All results below come from a machine-learned surrogate that estimates what the named method would give; none is a calculation or measurement. Some random noise has been added.

We consider Sb on the Ge sublattice at the Ge(110) face beneath a layer of HfN (remark: an idealized interface), for which the estimated r2SCAN minimum segregation energy (interface minus semiconductor interior, at the most favourable site) is -1.3 eV.
The energy of segregation (dopant at the optimal interface site minus dopant in the semiconductor) for an interstitial Hf atom located at the SiGe(001)/Yb3Si5 (AlB2 type with ordered vacancies) boundary (remark: an idealized interface), according to estimated r2SCAN, is about -2.2 eV.
Within the estimated HSE06 approximation, the neutral-pair binding energy for SiGe (F-43m) containing the C_Si substitutional defect and the F_Si substitutional defect as nearest neighbours takes the value 0.0 eV.
The entry for Au(001) on rock salt-type NaCl(110) with 0.38 ML of Cl trapped beneath the film (remark: not checked against measurements) records the estimated r2SCAN relaxed work of separation (impurity left on the energetically preferred surface) as 0.2 J/m².
The entry for monolayer WS2 with an added Fe atom on top of the layer sitting right next to Sb on the S sublattice records the estimated HSE06 complex binding energy (sum of the two neutral formation energies minus that of the neutral pair) as 1.7 eV.
Applied to Se on the Ge sublattice sitting between the TaC film and the Ge(001) surface (remark: an idealized interface), estimated r2SCAN gives the interface segregation energy (referenced to the dopant inside the semiconductor, negative if the best interface site attracts it) as -2.2 eV.
Note on an overlayer of Ru(0001) on LaAlO3(10-10) (rhombohedral perovskite structure) with O at a dose of 2.1e14 cm^-2 at the buried interface (remark: not checked against measurements): relaxed separation work (lower of the values for leaving the impurity on the film or on the substrate) with estimated r2SCAN is 0.9 J/m2.
Result for the Mg_Si substitutional defect in the interfacial region of TaNi2Ga/Si(110) (remark: an idealized interface), estimated r2SCAN level, best-site segregation energy: -2.45 eV.
The short answer is that the estimated r2SCAN relaxed interfacial work of separation for Ag(111) on rhombohedral MoB2-type MoB2(01-12) with a sheet density of 4.6e14 C atoms per cm² between them (remark: not checked against measurements) is 1.1 J/m².
At the estimated HSE06 level, the pair stabilization energy (energy saved by combining two neutral defects into a neutral complex) for Ag at a site normally held by Si as a nearest neighbour of the B_i defect in SiGe (F-43m) is 2.7 eV.
The short answer is that the estimated HSE06 interstitial binding energy (relative to the existing neutral cluster and a distant neutral interstitial, positive if bound) for a dopant-vacancy complex of composition Si2V in Ge (Fd-3m) after capturing a single Cu interstitial is 3.51 eV.
What does estimated HSE06 give for the pairwise binding energy of ZrO2 with the B_Zr substitutional defect sitting right next to one Pd atom in an interstitial position (remark: all defects neutral)? 5.2 eV.
Here the interstitial detachment energy (cost of moving the added interstitial far from the cluster, all species neutral) for the defect in Ge (Fd-3m) made by adding an interstitial N atom to a monovacancy with four P substituted in its first shell is given by estimated HSE06 as 1.7 eV.
With the estimated r2SCAN functional, the segregation energy (minimum dopant energy over interface sites minus its energy within the semiconductor) for Se occupying one Ge site at the plane of contact between TiGe2 and Ge(111) (remark: an idealized interface) works out to -3.1 eV.
For reference, the estimated HSE06 binding energy (energy released when two neutral defects form a neutral pair) for the nearest-neighbour pair of one Mn atom in place of a host Ge atom and an interstitial vanadium atom in Ge is about 2.9 eV.
With exchange and correlation described by estimated r2SCAN, the segregation energy per atom (most stable interface position minus a position inside the semiconductor) for an extra Nb atom between lattice sites sitting between the Ni2Ge film and the Si(110) surface (remark: an idealized interface) is -2.49 eV.
For the In-on-Si substitution located at the Si(111)/Y3Ge5 boundary (remark: an idealized interface), the interfacial segregation energy at the estimated r2SCAN level of theory is -1.2 eV.
With the estimated r2SCAN functional, the bulk-to-interface transfer energy (dopant energy at the best interface site minus that in the semiconductor) for BaGe on Si(111) with the Ni interstitial at the interface (remark: an idealized interface) works out to -0.9 eV.
